Estimated by a model fitted to DFT

Task: estimate the ML-predicted DFT-HSE06 result for S on O's site next to Y on Hf's site in monoclinic HfO2 (P21/c).
Answer: binding energy (positive if they attract) (S_O(+8) + Y_Hf(-1) → S_O–Y_Hf(+7)) 1.9 eV

Task: estimate the surrogate DFT-HSE06 result for the Y_{Al}–Mo_{Al} pair in corundum (aluminum oxide).
Answer: binding energy (positive if they attract) (Mo_Al(+3) + Y_Al(0) → Mo_Al–Y_Al(+3)) 0.21 eV